These calculated values have been blurred a little, so none is exact.

Method: approximate HSE06; property: E_bind (energy released on pairing) for neutral defects; structure: a Ga–S defect pair (GaSi–SSi) in diamond cubic silicon; value: about 1.60 eV.
In the approximate HSE06 description of a Si–Si defect pair (SiLa–SiLa) in hexagonal lanthana (P3̄m1, trigonal), the E_bind (energy released on pairing) for neutral defects is 0.43 eV.
The approximate HSE06 result for the E_bind (energy released on pairing) for neutral defects of a Mg–H defect pair (Mg_Zn–Hᵢ) in zincite (zinc oxide) is about -0.10 eV.
Approximate HSE06 E_bind (energy released on pairing) for neutral defects for an O–vacancy defect pair (ON–VGa) in wurtzite gallium nitride: 3.65 eV.
According to approximate HSE06, the E_bind (energy released on pairing) for neutral defects for an As–F defect pair (AsSi–FC) in 4H-silicon carbide equals 3.21 eV.
The approximate HSE06 functional places the E_bind (energy released on pairing) for neutral defects for a C–O defect pair (CN–ON) in beta-silicon nitride (remark: the host may rearrange around O_N(0)) at 2.7 eV.
If approximate HSE06 is used for a vacancy–vacancy defect pair (VO–VO) in wurtzite beryllium oxide (P6₃mc, hexagonal), the resulting E_bind (energy released on pairing) for neutral defects is about 0.40 eV.
Method: approximate HSE06; property: E_bind (energy released on pairing) for neutral defects; structure: a Nb–Y defect pair (NbHf–YHf) in monoclinic hafnia; value: about 3.5 eV.
For reference, the approximate HSE06 E_bind (energy released on pairing) for neutral defects for Al on Zn's site next to Li on Zn's site in wurtzite ZnO (P63mc) (remark: a level of Li_Zn(0) may be missing; Li_Zn probably holds its hole too weakly here) is 2.53 eV.
The approximate HSE06 result for the E_bind (energy released on pairing) for neutral defects of a Zn–C defect pair (Zn_Si–Cᵢ) in c-silicon (remark: Zn_Si–C_i(0) can rearrange into a lower defect; Zn_Si–C_i(0) has rearranged away from the named sites; the host may rearrange around Zn_Si–C_i(0); Zn_Si–C_i can rearrange into a lower defect) is 1.58 eV.
Entry for a vacancy–H defect pair (Va_O–Hᵢ) in tetragonal STO (remark: sensitive to the host's soft mode; the perfect host can distort, which the reference lacks; the atom fills the vacancy): approximate HSE06 E_bind (energy released on pairing) for neutral defects = about 1.95 eV.
Based on approximate HSE06, the E_bind (energy released on pairing) for neutral defects for a F–W defect pair (FS–WMo) in molybdenite (molybdenum disulphide) (P6₃/mmc, hexagonal) is estimated at -0.09 eV.
The approximate HSE06 E_bind (energy released on pairing) for neutral defects for a Mg–F defect pair (Mg_Zr–Fᵢ) in baddeleyite (zirconium dioxide) (remark: Mg_Zr–F_i(-1) can rearrange into a lower defect; Mg_Zr–F_i can rearrange into a lower defect; the host may rearrange around F_i(0); F_i can rearrange into a lower defect) is about 0.8 eV.
In the case of a P–P defect pair (PGe–PGe) in diamond-cubic germanium (Fd3̄m, cubic), the E_bind (energy released on pairing) for neutral defects from approximate HSE06 is about 0.45 eV.
Next is a Sc–Ti defect pair (ScSi–TiSi) in 4H-silicon carbide, where approximate HSE06 puts the E_bind (energy released on pairing) for neutral defects at about 0.60 eV.
According to approximate HSE06, the E_bind (energy released on pairing) for neutral defects for Cu on Zn's site next to Li on Zn's site in wurtzite ZnO (P63mc) (remark: a level of Li_Zn(0) may be missing; Li_Zn probably holds its hole too weakly here) equals 0.89 eV.
